Surrogate-model predictions

Si, hydrogen in an interstitial position adjacent to interstitial silicon by ML-estimated HSE -> complex binding energy (neutral pair from neutral constituents, positive means attraction) 2.33 eV
GaAs (gallium arsenide), magnesium atom occupying a gallium lattice site adjacent to a rhenium atom occupying a gallium lattice site by ML-HSE -> complex binding energy (Mg_Ga′ + Re_Ga• → (Mg_Ga–Re_Ga)×, positive means attraction) 0.35 eV
beta-SiC, gold atom occupying a silicon lattice site adjacent to a sulfur atom occupying a carbon lattice site by estimated HSE -> complex binding energy (Fermi level at the conduction band minimum, positive means attraction) 3.02 eV
monoclinic HfO2 (space group P2_1/c, #14), beryllium atom occupying a hafnium lattice site adjacent to a sulfur atom occupying an oxygen lattice site by estimated HSE -> complex binding energy (Fermi level at the host's own trapped hole's level, positive means attraction) 3.61 eV
diamond-cubic Ge (space group Fd-3m), F on Ge's site next to interstitial Cu by ML-HSE -> complex binding energy (F_Ge′ + Cu_i• → (F_Ge–Cu_i)×, positive means attraction) 1.17 eV
GaSb (gallium antimonide), niobium atom occupying a gallium lattice site adjacent to a strontium atom occupying a gallium lattice site by ML-predicted HSE -> complex binding energy (Fermi level in the middle of the gap, positive means attraction) 0.03 eV
2H-WSe2, indium atom occupying a tungsten lattice site adjacent to a molybdenum atom occupying a tungsten lattice site by estimated HSE -> complex binding energy (In_W′′ + Mo_W× → (In_W–Mo_W)′′, positive means attraction) -0.15 eV
theta-Al2O3, lithium atom occupying an aluminum lattice site adjacent to a silicon atom occupying an aluminum lattice site by ML-HSE -> complex binding energy (Li_Al• + Si_Al• → (Li_Al–Si_Al)••, positive means attraction) -0.19 eV
AlN (aluminum nitride), lanthanum atom occupying an aluminum lattice site adjacent to a missing nitrogen atom by surrogate HSE -> complex binding energy (La_Al× + V_N′′ → (La_Al–V_N)′′, positive means attraction) 2.22 eV
quartz (SiO2) (space group P3_221, #154), hafnium atom occupying a silicon lattice site adjacent to an yttrium atom occupying a silicon lattice site by ML-HSE -> complex binding energy (Fermi level at the valence band maximum, positive means attraction) 0.6 eV
InGaZnO4 (indium gallium zinc oxide) (space group P2/m, #10), sodium atom occupying a zinc lattice site adjacent to a zirconium atom occupying a zinc lattice site, ordered alloy by ML-estimated HSE -> complex binding energy (Na_Zn′ + Zr_Zn•• → (Na_Zn–Zr_Zn)•, positive means attraction) 0.82 eV
rhombohedral perovskite LaAlO3, niobium atom occupying a lanthanum lattice site adjacent to an yttrium atom occupying an aluminum lattice site by ML-estimated HSE -> complex binding energy (Fermi level in the middle of the gap, positive means attraction) 0.4 eV
wurtzite GaN (space group P63mc), P on N's site next to Ta on Ga's site by estimated HSE -> complex binding energy (P_N× + Ta_Ga•• → (P_N–Ta_Ga)••, positive means attraction) 0.04 eV
bixbyite In2O3 (space group Ia-3, #206), cadmium atom occupying an indium lattice site adjacent to interstitial oxygen by surrogate HSE -> complex binding energy (Cd_In× + O_i• → (Cd_In–O_i)•, positive means attraction) 1.26 eV
ordered Hf0.5Zr0.5O2 (space group Pc, #7), magnesium atom occupying a hafnium lattice site adjacent to a sulfur atom occupying an oxygen lattice site, ordered alloy by ML-predicted HSE -> complex binding energy (Mg_Hf′′ + S_O•••• → (Mg_Hf–S_O)••, positive means attraction) 3.09 eV
hexagonal La2O3, beryllium atom occupying a lanthanum lattice site adjacent to a strontium atom occupying a lanthanum lattice site by estimated HSE -> complex binding energy (Be_La• + Sr_La′ → (Be_La–Sr_La)×, positive means attraction) 0.5 eV
MgO (space group Fm-3m), N on O's site next to interstitial vanadium (V, which isn't a vacancy) by ML-predicted HSE -> complex binding energy (neutral pair from neutral constituents, positive means attraction) 4.24 eV
Si2N2O (space group Cmc2_1, #36), sulfur atom occupying an oxygen lattice site adjacent to a missing oxygen atom by surrogate HSE -> complex binding energy (S_O× + V_O•• → (S_O–V_O)••, positive means attraction) 0.33 eV
rutile SnO2 (space group P42/mnm), interstitial Be next to interstitial N by ML-predicted HSE -> complex binding energy (Be_i•• + N_i•• → (Be_i–N_i)••••, positive means attraction) -1.17 eV
zinc-blende GaP (space group F-43m), Ba on Ga's site next to interstitial C by ML-HSE -> complex binding energy (Ba_Ga′ + C_i′ → (Ba_Ga–C_i)′′, positive means attraction) 0.11 eV
2H-MoS2 (space group P6_3/mmc, #194), missing molybdenum atom adjacent to nitrogen in an interstitial position by ML-estimated HSE -> complex binding energy (neutral pair from neutral constituents, positive means attraction) 2.44 eV
InP (indium phosphide), arsenic atom occupying an indium lattice site adjacent to a niobium atom occupying an indium lattice site by ML-predicted HSE -> complex binding energy (Fermi level at the conduction band minimum, positive means attraction) 0.32 eV
C (space group Fd-3m, #227), substitutional zinc impurity adjacent to copper in an interstitial position by estimated HSE -> complex binding energy (Zn_C× + Cu_i• → (Zn_C–Cu_i)•, positive means attraction) 2.06 eV
alpha-SnO (space group P4/nmm, #129), phosphorus atom occupying a tin lattice site adjacent to cobalt in an interstitial position by ML-HSE -> complex binding energy (P_Sn• + Co_i• + e⁻ → (P_Sn–Co_i)•, positive means attraction) 1.01 eV
h-BN, sodium atom occupying a boron lattice site adjacent to hydrogen in an interstitial position by ML-predicted HSE -> complex binding energy (Na_B′ + H_i• → (Na_B–H_i)×, positive means attraction) 3.82 eV
tetragonal SrTiO3 (space group I4/mcm), Sn on Ti's site next to interstitial Be by surrogate HSE -> complex binding energy (Sn_Ti× + Be_i•• → (Sn_Ti–Be_i)••, positive means attraction) -0.09 eV
fluorite CeO2, tantalum atom occupying a cerium lattice site adjacent to a missing oxygen atom by ML-predicted HSE -> complex binding energy (Fermi level in the middle of the gap, positive means attraction) 0.29 eV
beta-Si3N4 (space group P63/m), In on Si's site next to Ti on Si's site by estimated HSE -> complex binding energy (In_Si′ + Ti_Si× → (In_Si–Ti_Si)′, positive means attraction) 0.03 eV
beta-Ga2O3 (space group C2/m), P on O's site next to Sn on Ga's site by surrogate HSE -> complex binding energy (P_O• + Sn_Ga• → (P_O–Sn_Ga)••, positive means attraction) -0.36 eV
wurtzite ZnO (space group P63mc), Mn on Zn's site next to interstitial Cl by ML-predicted HSE -> complex binding energy (neutral pair from neutral constituents, positive means attraction) 0.41 eV
anatase TiO2, beryllium atom occupying a titanium lattice site adjacent to a missing titanium atom by ML-HSE -> complex binding energy (Be_Ti• + V_Ti× → (Be_Ti–V_Ti)•, positive means attraction) 1.13 eV
rutile GeO2, molybdenum atom occupying a germanium lattice site adjacent to a niobium atom occupying a germanium lattice site by surrogate HSE -> complex binding energy (Fermi level at the valence band maximum, positive means attraction) -0.48 eV